the calcium silicide Ca3Si4 in Immm, orthorhombic was studied in ML-r²SCAN, where its position of the reflectivity dip equals 638 nm.